a crystalline Zr3WN4 gate on a-ZrO2, interfacial oxygen 7 nm⁻² was studied in ML-r²SCAN (remark: a learned potential made the glass; this method failed a lab check), where its effective work function equals 4.28 eV.